| formula | space group | functional | result |
|---|---|---|---|
| KGd(SeO4)2 | P-3m1, trigonal | ML-HSE06 | high-frequency relative permittivity 2.45 |
| KZn2H3P2O8F2 | C2/m, monoclinic | ML-HSE06 | high-frequency relative permittivity 2.39 |
| Ca2SiO4 | Pnma, orthorhombic | ML-r2SCAN | ion-clamped dielectric constant (r²SCAN) 2.82 |
| Ba8Hf7ZrO24 | P-6m2, hexagonal | ML-r2SCAN | high-frequency relative permittivity 4.25 |
| ZnSiAsP | I2_12_12_1, orthorhombic | ML-r2SCAN | high-frequency relative permittivity 10.1 |
| Sb6O7(SO4)2 | Ccc2 | ML-HSE06 | high-frequency relative permittivity 3.84 |
| Mg4BrCl3F16 | C2 | ML-r2SCAN | ion-clamped dielectric constant (r²SCAN) 2.31 |
| Na2ZnSiSe4 | I-4, tetragonal | ML-r2SCAN | high-frequency relative permittivity 4.77 |
| RbKBeI4 | P21/m | ML-r2SCAN | ion-clamped dielectric constant (r²SCAN) 3.23 |
| Y2OTe2 | P2_1/c, monoclinic | ML-HSE06 | high-frequency relative permittivity 7.50 |
| Rb2SeS4 | P21/c | ML-r2SCANh | high-frequency relative permittivity 3.61 |
| Sr2Al2SiO7 | P21 | ML-r2SCAN | ion-clamped dielectric constant (r²SCAN) 2.80 |